Properties predicted by machine learning for materials that may not exist (not simulated directly):

Crystal & Symmetry & Functional & Remark & Result \\
\hline
tetragonal RuNi$_6$Al & No. 111 & ML-DFT (r2SCAN) & - & formation energy -0.14 eV/atom \\
a-Hf$_{0.49}$Zr$_{0.41}$Sc$_{0.1}$O$_{1.95}$ & - & ML-r2SCAN with HSE06's shift & a learned potential made the glass; this method failed a lab check & estimated Tauc gap 5.22 eV \\
amorphous silicon tungsten oxynitride (Si$_{0.76}$W$_{0.24}$O$_{0.65}$N$_{1.06}$) & - & ML-r2SCAN+rVV10 & a learned potential made the glass & Young's modulus 161 GPa \\
monoclinic LuBiO$_3$ (110) surface & No. 15 & ML-DFT (r2SCAN) & - & ionization energy 5.19 eV \\